Sn3IrGa5 intermetallic [P-62m, #189] was studied in ML-r²SCAN, where its reflectivity for light of wavelength 450 nm equals 70.3 %.

Sc8C3ORu4 [R-3m, #166] was studied in ML-r²SCAN, where its reflectivity for light of wavelength 450 nm equals 46.0 %.

ZrPd4Zn2Ag intermetallic [P4/mmm, #123] was studied in ML-r²SCAN, where its reflectivity for light of wavelength 450 nm equals 55.5 %.

Ta2NbSe6 (tantalum niobium selenide) [C2/m, #12] was studied in ML-r²SCAN+rVV10, where its reflectivity for light of wavelength 450 nm equals 24.6 %.

Within ML-r²SCAN, MgZrCu6 intermetallic [P4/mmm, #123] is found to have a reflectivity for light of wavelength 450 nm of 52.7 %.

Mn5CP2 [Pmna, #53] was studied in ML-r²SCAN, where its reflectivity for light of wavelength 450 nm equals 47.2 %.

Within ML-r²SCAN, Hf9Zr6Ti3Zn22Ru12 [Fmm2] is found to have a reflectivity for light of wavelength 450 nm of 53.3 %.

YSc2Ge3 [P4/mmm] was studied in ML-r²SCAN, where its reflectivity for light of wavelength 450 nm equals 46.7 %.

Within ML-r²SCAN, NbPt3Ga3 intermetallic [R-3m, #166] is found to have a reflectivity for light of wavelength 450 nm of 49.0 %.

CuNb2Te4 (copper niobium telluride) [Pm, #6] was studied in ML-r²SCAN, where its reflectivity for light of wavelength 450 nm equals 40.1 %.

FeZrAu6 [Pmm2] was studied in ML-r²SCAN, where its reflectivity for light of wavelength 450 nm equals 50.5 %.

Within ML-r²SCAN, La2YTa3C6 [I-4m2] is found to have a reflectivity for light of wavelength 450 nm of 38.5 %.

La3Pd2Ga7 [Cmmm] was studied in ML-r²SCAN, where its reflectivity for light of wavelength 450 nm equals 53.9 %.

Within ML-r²SCAN, CsHg intermetallic [Cmcm, #63] is found to have a reflectivity for light of wavelength 450 nm of 18.4 %.

AuNbSe4 (gold niobium selenide) [C2/m, #12] was studied in ML-r²SCAN+rVV10, where its reflectivity for light of wavelength 450 nm equals 39.1 %.

Within ML-r²SCAN, AlHf2Pt9 intermetallic [P4/mmm, #123] is found to have a reflectivity for light of wavelength 450 nm of 59.2 %.